triclinic Mg7Zn7Fe4O20 in P1 / ML-r2SCAN+U / estimated dE_g^dir/d ln V 1.0 eV
Ba2Ag2Te3 in C2/m / ML-DFT-r2SCAN / estimated dE_g^dir/d ln V 1.1 eV
monoclinic Na2NiMnO4 in P2/m / ML-r2SCAN+U / estimated dE_g^dir/d ln V -0.9 eV
tetragonal Ag2WSe4 in P-42m / ML-r2SCAN+rVV10 / estimated dE_g^dir/d ln V 0.3 eV
AlCo(BO3)2 in P-1 / ML-r2SCAN+U / estimated dE_g^dir/d ln V -3.5 eV
monoclinic MnCoCuF8 in P2_1/c / ML-r2SCAN+U / estimated dE_g^dir/d ln V 0.5 eV
CuCNH2S2 in P212121 / ML-DFT-r2SCAN / estimated dE_g^dir/d ln V 0.7 eV
monoclinic Ba8SrC17 in P2_1/c / ML-DFT-r2SCAN / estimated dE_g^dir/d ln V 1.6 eV
monoclinic AgBiO2 in C2/m / ML-DFT-r2SCAN / estimated dE_g^dir/d ln V 1.4 eV
tetragonal Rb2MgCl4 in I4/mmm / ML-r2SCAN+rVV10 / estimated dE_g^dir/d ln V -4.5 eV
tetragonal Cs2PdI4 in P4/mmm / ML-r2SCAN+rVV10 / estimated dE_g^dir/d ln V 1.2 eV
monoclinic InAlSnF6 in Cm / ML-r2SCAN+rVV10 / estimated dE_g^dir/d ln V 3.3 eV
triclinic Sr2PIrO6 in P-1 / ML-DFT-r2SCAN / estimated dE_g^dir/d ln V -2.0 eV
Na3Ga3S2O12 in Ia-3d / ML-DFT-r2SCAN / estimated dE_g^dir/d ln V -6.8 eV
trigonal CaMnRuO6 in P312 / ML-r2SCAN+U / estimated dE_g^dir/d ln V 0.4 eV
NaCo(CO3)2 in P-1 / ML-r2SCAN+U / estimated dE_g^dir/d ln V -0.9 eV
orthorhombic Na3TaSe2S2 in Fmm2 / ML-r2SCAN+rVV10 / estimated dE_g^dir/d ln V 1.2 eV
trigonal Y2ZnPtO6 in P31m / ML-DFT-r2SCAN / estimated dE_g^dir/d ln V -2.5 eV
KBC3BrF9 in P213 / ML-DFT-r2SCAN / estimated dE_g^dir/d ln V -1.2 eV
TlCu2SbO6 in P21 / ML-DFT-r2SCAN / estimated dE_g^dir/d ln V -2.0 eV
triclinic Ca3HfO5 in P-1 / ML-DFT-r2SCAN / estimated dE_g^dir/d ln V -1.3 eV
C12H10Cl2N2O4Pd in P-1 / ML-r2SCAN+rVV10 / estimated dE_g^dir/d ln V 0.6 eV
Ba2Ca2Gd2CuBiO12 in P-1 / ML-DFT-r2SCAN / estimated dE_g^dir/d ln V -1.1 eV
trigonal LaGaTeO6 in P-31c / ML-DFT-r2SCAN / estimated dE_g^dir/d ln V -6.7 eV
Th3ZrO8 in R-3m / ML-DFT-r2SCAN / estimated dE_g^dir/d ln V -0.4 eV
triclinic SnAs2Te2Se6 in P-1 / ML-r2SCAN+rVV10 / estimated dE_g^dir/d ln V 2.0 eV
triclinic CuAs5N2H5I in P-1 / ML-r2SCAN+rVV10 / estimated dE_g^dir/d ln V 0.9 eV
monoclinic Ba3SbAs in P2_1/c / ML-r2SCAN+rVV10 / estimated dE_g^dir/d ln V 0.9 eV
Au(SeO3)Br in P-1 / ML-r2SCAN+rVV10 / estimated dE_g^dir/d ln V 0.6 eV
Y2NiTiO6 in P21/c / ML-r2SCAN+U / estimated dE_g^dir/d ln V 1.1 eV
SrLu2S4 in Pnma / ML-DFT-r2SCAN / estimated dE_g^dir/d ln V 3.3 eV